# Learned estimates of DFT results (not simulated directly)

With ML-r2SCAN+U, we obtain for triclinic Ni12Mg11CuO24 (P-1) a rigidity modulus of 113 GPa. Calculations on the W3Tl/amorphous SiO2 interface with ML-r²SCAN (remark: a learned potential made the glass) yield a rigid work of separation of 0.33 J/m^2. With ML-r2SCAN+rVV10 with HSE06 band edges, we obtain for the TiSi2 (010) [Fddd]/trigonal HfS2 (0001) contact (remark: this method failed a lab check) an n-type barrier height of 0.26 eV. Calculations on amorphous gallium-germanium-arsenic-selenium (11 at.% Ga, 8 at.% Ge, 35 at.% As and 46 at.% Se) with ML-r2SCAN+D3 (remark: a learned potential made the glass) yield an energy of formation per atom of -0.16 eV per atom.